Machine-learning estimates, not calculations

According to ML-predicted DFT-HSE06, interstitial C next to interstitial O in cubic Y2O3 in Ia-3 (remark: shallow levels aren't counted) has a (0/2−) CTL above the VBM of 3.63 eV.
According to surrogate DFT-HSE06, a defect pair of substitutional Cu on the Ga site and substitutional Re on the Ga site (Cu(Ga)–Re(Ga)) in GaAs (remark: shallow levels aren't counted) has a (+/0) CTL above the VBM of 0.06 eV.
At the ML-DFT-HSE06 level, Pd on Si's site next to interstitial Na in diamond cubic Si in Fd-3m (remark: shallow levels aren't counted) shows a (+/0) CTL above the VBM of 0.52 eV.
According to ML-estimated DFT-HSE06, a defect pair of substitutional N on the Sb site and substitutional Sn on the Ga site (N(Sb)–Sn(Ga)) in GaSb (remark: shallow levels aren't counted) has a (0/−) CTL above the VBM of 0.62 eV.